ML estimates (not calculations):

Within ML-r2SCAN+rVV10, Br4Li2Pb in C2/m, #12 is found to have a bulk modulus B of 19 GPa.